Machine-learning estimates, not calculations

Within ML-estimated HSE06, the F_O-Na_Hf pair in monoclinic HfO2 (space group P21/c) is found to have a binding energy of the 0 complex of 0.98 eV.
The 1NN complex of Ta on the In sublattice with a vacancy left by a missing Zn atom in InGaZnO4 (space group P2/m) (an ordered alloy) was studied in estimated HSE06, where its binding energy (positive if they attract) (Fermi level at the conduction band's bottom) equals 1.53 eV.